Estimated by a model fitted to DFT

According to ML-estimated r2SCAN+rVV10, P63/mmc MgMoN2(10-12) with an I41/amd YSi2(001) overlayer (remark: this method failed a lab check: work of separation) has a work of separation per unit area of 2.8 J/m2.
According to ML-estimated r2SCAN+rVV10, Pm-3m YAg(110) with a Fd-3m LaMg2(110) overlayer has a work of separation per unit area of 1.9 J/m2.
According to ML-estimated r2SCAN+rVV10, P63/m Nb3Se4(10-10) with a P-6m2 LiPd(10-10) overlayer has a work of separation per unit area of 1.7 J/m2.
At the ML-estimated r2SCAN+rVV10 level, P6/mmm SrPd5(0001) with a P213 CoSi(111) overlayer shows a work of separation per unit area of 3.8 J/m2.
At the ML-estimated r2SCAN+rVV10 level, Pb(001)/LaScO3(100) (orthorhombic perovskite type) (remark: this method failed a lab check: a work of adhesion's change between two substrates) shows an interface separation energy of 0.6 J/m2.
At the ML-estimated r2SCAN+rVV10 level, I41/a CaWO4(001) with a Pm-3m Sr3BiN(100) overlayer shows a work of separation per unit area of 1.4 J/m2.
According to ML-estimated r2SCAN+rVV10, F-43m ZnTe(110) on R-3m B(10-11) has a work of separation per unit area of 1.7 J/m2.
According to ML-estimated r2SCAN+rVV10, Pm-3n Nb3Pt(100) on P42/mcm AgTaF6(001) (remark: this method failed a lab check: work of separation) has a work of separation per unit area of 1.9 J/m2.